Compound	Symmetry	Theory	Result
monoclinic Ag3Ga3Te2SO15	#15	ML-r2SCAN	non-SOC r2SCAN band gap 2.19 eV
Fe16Cd15PdO16Se16	Cm	ML-r2SCAN	Young's modulus 54 GPa
Os(0001)–CaCO3(10−14) interface	-	ML-r2SCAN+rVV10	interface spacing 2.27 Å
tetragonal SnRb3S8	#121	ML-r2SCAN+rVV10 shifted to the HSE06 gap	Δn at 589 nm 0.188